Rough figures, taken from calculations and perturbed at random.

We consider a cubic niobium(110) contact on cubic thallium bromide (110) (remark: this method failed a lab check: a barrier's change between two metals on one substrate), for which the approximate r²SCAN+rVV10 with HSE06 band edges ΦBp is 1.68 eV.
The entry for a defect pair of W on the In site and an O interstitial in InGaZnO₄ (#10, an ordered alloy) records the approximate HSE06 metastable (+3/+2) CTL below the CBM as 1.3 eV.
For W-vacancy-assisted migration of W-site Mo in W, we find the approximate r2SCAN solute–vacancy binding energy Eb (Eb > 0 for attraction) to be 0.0 eV.
With the approximate r²SCAN+rVV10 with HSE06 band edges functional, the valence-band offset (WTe₂ minus PtSeS) for a PtSeS/tungsten ditelluride van der Waals heterostructure (remark: unreliable, as it has next to no gap; this method failed a lab check: barrier for holes) works out to about 1.87 eV.
The value we adopt for the approximate r²SCAN+rVV10 with HSE06 band edges conduction-band offset (SiH minus GaSe) of a SiH/gallium selenide van der Waals heterostructure is about 0.66 eV.
Estimated 3D migration barrier for interstitial S diffusion in AlN (q=0) (approximate HSE06): about 1.5 eV.
Next is a defect pair of N on the O site and an interstitial H atom in A-La₂O₃ (remark: the host may rearrange around N_O–H_i(+2)), where approximate r2SCAN puts the metastable (+2/+1) CTL above the VBM at 1.07 eV.
Q: What is the approximate r²SCAN+rVV10 with HSE06 band edges valence-band offset (Ca₂AsI minus GaSb) for rhombohedral Ca₂AsI(10-14) deposited on cubic gallium antimonide (110)? A: -1.10 eV.
Based on approximate r2SCAN, the 3D migration barrier for interstitial P diffusion in BAs (#216, zinc-blende, q=-1) is estimated at about 1.6 eV.
The value we adopt for the approximate HSE06 (-1/-2) CTL above the VBM of a defect pair of N on the O site and an interstitial F atom in c-In₂O₃ (remark: N_O–F_i can rearrange into a lower defect) is 2.07 eV.
The predicted E_seg relative to the bulk for a-Ni₀.₅₀Ge₀.₅₀/Ge (contact sample 3, dopant: P_Ge, plane 2, site 1, NN: 4 Ge), using approximate r²SCAN (VASP, relaxed), is -0.5 eV.
For a SrFI/bismuth triiodide van der Waals heterostructure (remark: this method failed a lab check: barrier for holes), the valence-band offset (BiI₃ minus SrFI) expected from approximate r²SCAN+rVV10 with HSE06 band edges is about 0.77 eV.
For a defect pair of Be on the Si site and Cl on the C site in 4H-SiC, approximate HSE06 gives the Eb (isolated defects minus complex) for neutral defects as 6.73 eV.
For Ge on (001) Si with P substitution for either Ge or Si at the interface (1.69×10¹⁴ per cm²), the approximate r2SCAN segregation energy from bulk Si is 0.05 eV.
If you need the energy of segregation per defect for a (10-12) grain boundary in Ru with a vacancy at the tight site in a 3-fold supercell, approximate r²SCAN (Ansatz, relaxing) gives about -1.20 eV.
Checked the approximate r²SCAN+rVV10 ideal work of separation (unrelaxed) for a palladium ditelluride contact to 1L palladium diselenide and got 0.3 J m-2.
For reference, the approximate HSE06 metastable (+1/0) CTL below the CBM for Cl on O's site next to interstitial H in monoclinic ZrO2 (P21/c) is about 2.54 eV.
Turning to Ag with O in solid solution (850 K), the approximate r2SCAN free energy change per solute atom on segregation from the bulk to grain boundaries amounts to -0.4 eV.
